Values estimated by a neural network for known or invented materials:

Lu2SnHfTe6 (P-31m)
functional: ML-HSE06
estimated band gap: 0.84 eV

HgFe₂Lu₂ (Cmmm)
functional: ML-r2SCAN
bulk modulus: 81 GPa